C9H11CuNO3 (P-1, no. 2) was studied in ML-r2SCAN+rVV10, where its electron effective mass m* equals 22.7 m₀.
Within ML-GW (G0W0 from r2SCAN), monoclinic Cu3SbS3 is found to have a predicted bandgap of 1.46 eV.